Surrogate-model predictions

Crystal, Method, Remark, W_sep [J/m²]
cubic HfW2(110)/monoclinic bismuth vanadate (010) interface, ML-estimated r²SCAN+rVV10, this method failed a lab check: work of separation, 2.61
Pm-3m AuZn(100) on Fm-3m Ar(111), ML-estimated r²SCAN+rVV10, this method failed a lab check: work of separation, 0.22
Pm-3m PrMg(110) on I4/mmm MoSi2(001), ML-estimated r²SCAN+rVV10, -, 3.07
Pm-3n Mo3Ge(111) on P63/mmc Zn(0001), ML-estimated r²SCAN+rVV10, -, 3.26
trigonal lithium hexafluorozirconate (10-10)/monoclinic indium niobate (110) interface, ML-estimated r²SCAN+rVV10, -, 0.59
cubic niobium-tin(100)/trigonal Ti3O(10-11) interface, ML-estimated r²SCAN+rVV10, -, 4.01
Pt3Sn(111) on an YB-terminated yttrium diboride (11−21) substrate, ML-estimated r²SCAN+rVV10, "this method has passed no lab check, and failed one on pairs that react", 3.27
tetragonal tantalum dioxide (100)/orthorhombic zinc orthostannate (100) [spinel (110)] interface, ML-estimated r²SCAN+rVV10, this method failed a lab check: work of separation, 1.77
hexagonal Ti2GaC(0001)/orthorhombic V2B3(010) interface, ML-estimated r²SCAN+rVV10, -, 4.47
monoclinic Hf2Te(001)/tetragonal zirconium dihydride (101) interface, ML-estimated r²SCAN+rVV10, -, 1.34
I4/m Ta4N5(100) on P63/mmc SrAgP(10-10), ML-estimated r²SCAN+rVV10, this method failed a lab check: work of separation, 1.05
cubic polonium(100)/hexagonal ruthenium(10-10) interface, ML-estimated r²SCAN+rVV10, -, 2.6
cubic aluminum(111)/cubic HfMo2(110) interface, ML-estimated r²SCAN+rVV10, -, 4.19
cubic iridium(111)/monoclinic niobium ditelluride (10-1) interface, ML-estimated r²SCAN+rVV10, -, 1.74
cubic lutetium monosulfide (100)/tetragonal dimolybdenum nitride (001) interface, ML-estimated r²SCAN+rVV10, -, 1.93
cubic CuAu3(110)/tetragonal Zr5Te4(110) interface, ML-estimated r²SCAN+rVV10, -, 1.58
Im-3m Cr(110) on P-3m1 Sb2Te(0001), ML-estimated r²SCAN+rVV10, -, 1.78
cobalt aluminide (110) on a tantalum hemicarbide (0001) substrate, ML-estimated r²SCAN+rVV10, "this method has passed no lab check, and failed one on pairs that react", 5.08
rhombohedral trinickel diselenide (11-20)/tetragonal magnesium fluoride (101) interface, ML-estimated r²SCAN+rVV10, this method failed a lab check: work of separation, 0.59
orthorhombic Ir2Si(001)/orthorhombic chromium tetraboride (100) interface, ML-estimated r²SCAN+rVV10, -, 4.59
tetragonal dihafnium silicide (001)/hexagonal PtSb(10-11) interface, ML-estimated r²SCAN+rVV10, -, 4.15
cubic vanadium nitride (100)/monoclinic Ba2ZnO3(001) interface, ML-estimated r²SCAN+rVV10, this method failed a lab check: work of separation, 1.26
Fm-3m Ir(100) on P42/mnm Ti2N(210), ML-estimated r²SCAN+rVV10, -, 5.66
Pm-3m RuAl(100) on P63/mmc MoSe2(0001), ML-estimated r²SCAN+rVV10, this method failed a lab check: work of separation, 2.02